All values below are estimates from a machine-learned model of what the named method would give, not calculations or measurements. Some random noise has been added.

With ML-HSE06, the trap binding energy (last interstitial only, all species neutral, positive if trapped) for one iron atom in an interstitial position held at the Sb2V complex in Ge is about 3.1 eV.
Checked the ML-HSE06 pairing energy (isolated defects minus complex) for neutral pair from neutral constituents for Ba on Ga's site next to Ge on Ga's site in zinc-blende GaSb (F-43m) and got 1.01 eV.
For reference, the ML-r²SCAN relaxed work of separation (impurity left on the energetically preferred surface) for TiAl(101) on BeAl2O4(101) with 7.1 atoms of chromium per square nanometre trapped beneath the film (remark: not checked against measurements) is 1.2 J m⁻².
Note on one titanium atom in an interstitial position attached to the B2V cluster in Si: trap binding energy (last interstitial only, all species neutral, positive if trapped) with ML-HSE06 is about 3.7 eV.
What does ML-HSE06 give for the pair binding energy (energy of the isolated neutral defects minus that of the neutral pair) of ML MoTe2 containing one hydrogen atom adsorbed on the sheet and an extra fluorine atom on the monolayer as nearest neighbours? about 2.9 eV.
The ML-HSE06 value of the complex binding energy (> 0 is attractive) for neutral defects for Na on Al's site next to interstitial vanadium in theta-Al2O3 (C2/m) is about 8.6 eV.
As for a complex of Cl in an interstitial position and O in an interstitial position in diamond-cubic Ge (Fd3̄m), the E_bind (isolated defects minus complex) for neutral defects with ML-HSE06 comes out at 0.7 eV.
ML-HSE06 predicts the binding energy of the complex for neutral defects (positive if bound) for a pair made of Cl on the O site and Pd on the Sc site in C-type O3Sc2 to be about 2.37 eV.
